Ta<sub>5</sub>In (Cmmm, no. 65) by ML-r²SCAN → rms Fermi velocity ⟨v_F²⟩^(1/2) 3.70 ×10⁵ m/s
Cr<sub>3</sub>TaSb<sub>8</sub> (R-3m, no. 166) by ML-r²SCAN → rms Fermi velocity ⟨v_F²⟩^(1/2) 3.55 ×10⁵ m/s
Rh<sub>2</sub>PdGe (I-4m2, no. 119) by ML-r²SCAN → rms Fermi velocity ⟨v_F²⟩^(1/2) 3.26 ×10⁵ m/s
ScInP2 (P4/nmm) by ML-r²SCAN → rms Fermi velocity ⟨v_F²⟩^(1/2) 6.72 ×10⁵ m/s
VIrGa (P-62m, no. 189) by ML-r²SCAN → rms Fermi velocity ⟨v_F²⟩^(1/2) 2.48 ×10⁵ m/s
V3MoRu2 (P4/mmm) by ML-r²SCAN → rms Fermi velocity ⟨v_F²⟩^(1/2) 3.53 ×10⁵ m/s
TiCu<sub>2</sub>Au<sub>3</sub> (P2<sub>1</sub>/m, no. 11) by ML-r²SCAN → rms Fermi velocity ⟨v_F²⟩^(1/2) 3.97 ×10⁵ m/s
GaPd2Pt (Cmcm) by ML-r²SCAN → rms Fermi velocity ⟨v_F²⟩^(1/2) 5.14 ×10⁵ m/s
Be<sub>3</sub>BiN (Pm-3m, no. 221) by ML-r²SCAN → rms Fermi velocity ⟨v_F²⟩^(1/2) 6.16 ×10⁵ m/s
RhCuSi<sub>4</sub> (I4<sub>1</sub>/amd, no. 141) by ML-r²SCAN → rms Fermi velocity ⟨v_F²⟩^(1/2) 8.0 ×10⁵ m/s
Rh<sub>2</sub>Ag<sub>5</sub>B<sub>2</sub> (P-1, no. 2) by ML-r²SCAN → rms Fermi velocity ⟨v_F²⟩^(1/2) 6.31 ×10⁵ m/s
La<sub>3</sub>Cu<sub>4</sub> (R-3, no. 148) by ML-r²SCAN → rms Fermi velocity ⟨v_F²⟩^(1/2) 2.61 ×10⁵ m/s
Ba<sub>2</sub>Ga<sub>2</sub>Ge (C2/m, no. 12) by ML-r²SCAN → rms Fermi velocity ⟨v_F²⟩^(1/2) 3.67 ×10⁵ m/s
RhIrSn2 (Pmn21) by ML-r²SCAN → rms Fermi velocity ⟨v_F²⟩^(1/2) 6.51 ×10⁵ m/s
YAlZn3Ir (Cmcm) by ML-r²SCAN → rms Fermi velocity ⟨v_F²⟩^(1/2) 5.44 ×10⁵ m/s
Zr2Ge3 (Fdd2) by ML-r²SCAN → rms Fermi velocity ⟨v_F²⟩^(1/2) 4.23 ×10⁵ m/s
SnP<sub>2</sub>Pd<sub>4</sub>Pt<sub>4</sub> (P3, no. 143) by ML-r²SCAN → rms Fermi velocity ⟨v_F²⟩^(1/2) 4.39 ×10⁵ m/s
YZn7Ge2 (I4/mmm) by ML-r²SCAN → rms Fermi velocity ⟨v_F²⟩^(1/2) 8.8 ×10⁵ m/s
Al3ScIn12 (P4/mmm) by ML-r²SCAN → rms Fermi velocity ⟨v_F²⟩^(1/2) 9.9 ×10⁵ m/s
La5Mg8Sn7Sb (C2/m) by ML-r²SCAN → rms Fermi velocity ⟨v_F²⟩^(1/2) 3.62 ×10⁵ m/s
Ba3NiIr2In2Al (Amm2) by ML-r²SCAN → rms Fermi velocity ⟨v_F²⟩^(1/2) 3.62 ×10⁵ m/s
Ti2NiIn2Ir4 (Cmmm) by ML-r²SCAN → rms Fermi velocity ⟨v_F²⟩^(1/2) 4.09 ×10⁵ m/s
Ca2NiSi3 (Fmmm) by ML-r²SCAN → rms Fermi velocity ⟨v_F²⟩^(1/2) 4.64 ×10⁵ m/s
Hf4Rh5Al (P4/mmm) by ML-r²SCAN → rms Fermi velocity ⟨v_F²⟩^(1/2) 4.87 ×10⁵ m/s
SrLaSn<sub>6</sub> (R-3m, no. 166) by ML-r²SCAN → rms Fermi velocity ⟨v_F²⟩^(1/2) 6.99 ×10⁵ m/s
Ca<sub>2</sub>Co<sub>3</sub>Pd<sub>2</sub>Nb<sub>4</sub> (Fmmm, no. 69) by ML-r²SCAN → rms Fermi velocity ⟨v_F²⟩^(1/2) 2.63 ×10⁵ m/s
Nb<sub>6</sub>RhSb (Pm-3, no. 200) by ML-r²SCAN → rms Fermi velocity ⟨v_F²⟩^(1/2) 2.12 ×10⁵ m/s
MgAuZn3 (P21/m) by ML-r²SCAN → rms Fermi velocity ⟨v_F²⟩^(1/2) 9.8 ×10⁵ m/s
CaRuSn2 (Cmcm) by ML-r²SCAN → rms Fermi velocity ⟨v_F²⟩^(1/2) 5.05 ×10⁵ m/s
Cu<sub>3</sub>Zn<sub>4</sub>Al (C2/m, no. 12) by ML-r²SCAN → rms Fermi velocity ⟨v_F²⟩^(1/2) 12.6 ×10⁵ m/s
Y2Ag2Sn (P4/mbm) by ML-r²SCAN → rms Fermi velocity ⟨v_F²⟩^(1/2) 5.29 ×10⁵ m/s
CaMgPd (Pnma, no. 62) by ML-r²SCAN → rms Fermi velocity ⟨v_F²⟩^(1/2) 6.94 ×10⁵ m/s